Task: estimate the ML-r2SCAN+U shifted to the HSE06 gap result for tetragonal CaMg$_{2}$MnF$_{8}$ (space group No. 82).
Answer: coefficient of direct absorption for 589 nm light 0.0 per μm